A fitted model's guesses for known or invented materials (not first-principles results)

LiTaSiO$_5$ [C2/c] was studied in ML-r²SCAN shifted to the HSE06 gap, where its direct absorption edge (α = 1 μm⁻¹) equals 5.72 eV.
Sr$_3$TeSe$_2$ [Immm] was studied in ML-r²SCAN+rVV10 shifted to the HSE06 gap, where its direct absorption edge (α = 1 μm⁻¹) equals 3.29 eV.
Ca$_2$CoFeO$_8$ [P-1] was studied in ML-r²SCAN+U shifted to the HSE06 gap, where its direct absorption edge (α = 1 μm⁻¹) equals 1.99 eV.
Within ML-r²SCAN+U shifted to the HSE06 gap, YRhMoO$_6$ [P2$_1$/c] is found to have a direct absorption edge (α = 1 μm⁻¹) of 2.16 eV.